| compound | functional | remark | density ρ [g/cm3] |
|---|---|---|---|
| non-crystalline Ni₅₀Au₄₀Zr₁₀ | ML-r2SCAN meta-GGA | a learned potential made the glass | 13.3 |
| Si₅₀Al₁₇Se₁₅Te₁₈ glass | ML-r²SCAN+rVV10 | a learned potential made the glass | 3.6 |
| amorphous La57Y43 oxynitride with 26% N | ML-r²SCAN+rVV10 | a learned potential made the glass | 5.7 |
| Sb₃₈Ge₁₂As₃₇Se₁₃ glass | ML-r²SCAN+rVV10 | a learned potential made the glass | 5.5 |
| Sb₆₅As₄Se₃₁ glass | ML-r²SCAN+rVV10 | a learned potential made the glass | 5.8 |
| 70.1ZnO·29.9In₂O₃ glass | ML-r²SCAN+rVV10 | a learned potential made the glass | 6.3 |
| non-crystalline Co₈₈B₁₂ | ML-r2SCAN meta-GGA | a learned potential made the glass | 8.6 |
| 76HfO₂·24SnO₂ glass | ML-r²SCAN+rVV10 | a learned potential made the glass | 8.8 |
| 44.4B₂O₃-49.6SiO₂-6K₂O glass (mol%) | ML-r²SCAN+rVV10 | a learned potential made the glass | 2.0 |
| 84Ta₂O₅-16B₂O₃ glass (mol%) | ML-r²SCAN+rVV10 | a learned potential made the glass | 6.8 |
| amorphous Si57Sr35Mo8 oxide | ML-r²SCAN+rVV10 | a learned potential made the glass | 3.5 |
| Sb₂₇Si₂₄Se₄₀Te₉ glass | ML-r²SCAN+rVV10 | a learned potential made the glass | 4.4 |
| amorphous Ta68B27Si5 | ML-r2SCAN meta-GGA | a learned potential made the glass | 14.4 |
| Hf₀.₉₁Mg₀.₀₉O₀.₇₈₂N₀.₇₅₂ glass | ML-r²SCAN+rVV10 | a learned potential made the glass | 9.7 |
| amorphous Sc57Si43 oxide | ML-r²SCAN+rVV10 | a learned potential made the glass | 3.2 |
| amorphous Zn50In35Hf11Ag4 oxide | ML-r²SCAN+rVV10 | a learned potential made the glass | 6.8 |
| non-crystalline Ti₇₆B₉C₁₅ | ML-r2SCAN meta-GGA | a learned potential made the glass | 4.6 |
| 55.9La₂O₃-24.3Ta₂O₅-19.8SiO₂ glass (mol%) | ML-r²SCAN+rVV10 | a learned potential made the glass | 6.5 |
| amorphous Al68Si20B12 oxide | ML-r²SCAN+rVV10 | a learned potential made the glass | 2.8 |
| Zr₅₉Si₄₁ glass | ML-r2SCAN meta-GGA | a learned potential made the glass | 5.6 |
| 33.3Ta₂O₅-61.3BaO-5.3GeO₂ glass (mol%) | ML-r²SCAN+rVV10 | a learned potential made the glass | 6.5 |
| Ga₁₄Te₇₇Se₉ glass | ML-r²SCAN+rVV10 | a learned potential made the glass | 5.5 |
| Nb₀.₈₇Ta₀.₁₃O₀.₈₈₂N₁.₀₇₈ glass | ML-r²SCAN+rVV10 | a learned potential made the glass | 5.6 |
| Sb₁₅Se₄₆Te₂₅S₁₄ glass | ML-r²SCAN+rVV10 | a learned potential made the glass | 4.8 |